Estimates, from a fitted model

# ML-estimated melting point [kelvins]; ML-estimated linear thermal expansion coefficient [10⁻⁶ K⁻¹]
BaPd | 1215, 19
K3LaCl6 | 939, 31
ZrSi3H9IN2 | 592, 21
Cd2Pt | 1134, 13
YGaPd | 1503, 14
Cs3LaF6 | 1155, 25
PF3 | 184, 36
Hg4B2W2O11 | 944, 16